Estimates from a network trained on simulations (not first-principles results):

- C5H6OS (P21/c, #14): ML-r²SCAN shifted to the HSE06 gap predicted onset above band gap 0.07 eV
- xanthoconite (Ag3AsS3): ML-r²SCAN shifted to the HSE06 gap predicted onset above band gap 0.27 eV
- Al4 Cs1 Hf2 O12 Rb3 (P21/c, #14): ML-r²SCAN shifted to the HSE06 gap predicted onset above band gap 0.56 eV
- F6 Ga1 Rb1 Tl2 (R-3m, #166): ML-r²SCAN shifted to the HSE06 gap predicted onset above band gap 0.10 eV
- K3Y3ZrS8 (P-1): ML-r²SCAN+rVV10 shifted to the HSE06 gap predicted onset above band gap 0.33 eV
- Co2Ta2O7 (I41/amd): ML-r²SCAN+U shifted to the HSE06 gap predicted onset above band gap 0.58 eV
- B1 S3 Sn1 (P1, #1): ML-r²SCAN+rVV10 shifted to the HSE06 gap predicted onset above band gap 0.29 eV
- C8H6CdBr2P4 (P-1, #2): ML-r²SCAN+rVV10 shifted to the HSE06 gap predicted onset above band gap 0.12 eV
- C5H13BrAs2O (P21): ML-r²SCAN+rVV10 shifted to the HSE06 gap predicted onset above band gap 0.06 eV
- C9H8N3O5SV (P21/m, #11): ML-r²SCAN+rVV10 shifted to the HSE06 gap predicted onset above band gap 0.05 eV
- Ag1 Cs1 Hf1 S2 Se1 (P21/m, #11): ML-r²SCAN+rVV10 shifted to the HSE06 gap predicted onset above band gap 0.65 eV
- Al1 Ba2 Eu1 O5 (P21, #4): ML-r²SCAN shifted to the HSE06 gap predicted onset above band gap 0.02 eV
- KNa3Zn4Sn3Se6S3 (P21): ML-r²SCAN+rVV10 shifted to the HSE06 gap predicted onset above band gap 0.24 eV
- C28H22Cd3O20As4 (P-1, #2): ML-r²SCAN+rVV10 shifted to the HSE06 gap predicted onset above band gap 0.10 eV
- Ce2 Cu2 O2 Se1 Te1 (R3m, #160): ML-r²SCAN+U shifted to the HSE06 gap predicted onset above band gap 0.14 eV
- λ-LaBO3: ML-r²SCAN shifted to the HSE06 gap predicted onset above band gap 0.15 eV
- Cl6 K3 Tl1 (P21/c, #14): ML-r²SCAN+rVV10 shifted to the HSE06 gap predicted onset above band gap 0.11 eV
- Mn2EuBr6 (P-31m): ML-r²SCAN+rVV10 shifted to the HSE06 gap predicted onset above band gap 0.12 eV
- BaMg3V2O8(OH)2 (C2/m): ML-r²SCAN shifted to the HSE06 gap predicted onset above band gap 0.11 eV
- Fe5 Sb5 Ta3 (C2, #5): ML-r²SCAN shifted to the HSE06 gap predicted onset above band gap 0.30 eV
- Rb3LiBr4 (Pmmn): ML-r²SCAN+rVV10 shifted to the HSE06 gap predicted onset above band gap 0.08 eV
- K1 S6 V3 (P-62m, #189): ML-r²SCAN shifted to the HSE06 gap predicted onset above band gap 0.08 eV
- Fe2 Li3 Mn2 O8 (P21, #4): ML-r²SCAN+U shifted to the HSE06 gap predicted onset above band gap 0.19 eV
- In1 Nb1 O6 Pb2 (C2/m, #12): ML-r²SCAN shifted to the HSE06 gap + spin-orbit coupling predicted onset above band gap 0.27 eV
- In5 K1 S8 (C2/m, #12): ML-r²SCAN shifted to the HSE06 gap predicted onset above band gap 0.36 eV
- As2 Fe1 H11 O3 Se9 (P-1, #2): ML-r²SCAN+rVV10 shifted to the HSE06 gap predicted onset above band gap 0.11 eV
- AgAlSnS4 (I-4): ML-r²SCAN shifted to the HSE06 gap predicted onset above band gap 0.10 eV
- Na2 S6 Sc2 Sn1 (C2/m, #12): ML-r²SCAN shifted to the HSE06 gap predicted onset above band gap 0.50 eV
- Ac3 Co1 Na1 Nb2 O11 (P-1, #2): ML-r²SCAN shifted to the HSE06 gap predicted onset above band gap 0.30 eV
- I5 Pb1 Te2 Tl1 U1 (P-1, #2): ML-r²SCAN+rVV10 shifted to the HSE06 gap predicted onset above band gap 0.24 eV
- Rb4NpF10 (C2/m): ML-r²SCAN shifted to the HSE06 gap predicted onset above band gap 1.51 eV
- O6 Ti1 Zr2 (Pbcn, #60): ML-r²SCAN+rVV10 shifted to the HSE06 gap predicted onset above band gap 0.12 eV